Estimates, from a fitted model

# ML-estimated band-gap energy [electron volts]; ML-estimated Debye temperature [K]; ML-estimated ε_∞
Y7BiS12 | 1.86 310 7.4
BiOBr0.27I0.73 | 1.77 150 7.2
Cd3Bi2Se2Cl8 | 2.90 170 4.90
Sr3F3AuS3 [C2/m] | 2.02 270 4.36
CeSi2O6 | 3.65 470 3.19
Hg2Zn2PbSe5 | 1.24 170 8.6
Al4Se2.97Rh0.03 | 1.73 310 9.1
GaIO | 3.36 200 4.12
Ti2.7Zn2Sn0.3O8 | 3.30 540 4.78
Te2Sb2Sn2Se3 | 0.60 180 26.8
Na2Sn2Hg0.9Cd2.1S8 | 2.47 190 4.94
GaSb0.35P0.65 | 1.63 360 10.8
AlSb0.52P0.48 | 1.83 360 8.9
Cs2I6LiSc | 3.16 120 3.72
LiCsBr2 | 6.84 160 2.78
Mg3PN | 1.61 650 7.8
Cs2LiPdP6 | 1.45 230 7.0
Mo6Ga2Sm8Se3S24 | 1.15 290 8.5
PdZnAg2S4 | 1.54 220 8.1
SrSn0.98Ru0.02O3 | 3.85 500 3.89
HfSm2SiTe5S2 | 0.75 190 9.2
Cr2Cd0.92Hg0.08Se4 | 1.18 230 8.5
Al2Sn0.8Ge0.2Se | 1.50 300 9.9
SrZn0.92Ca0.08SO | 3.53 330 4.20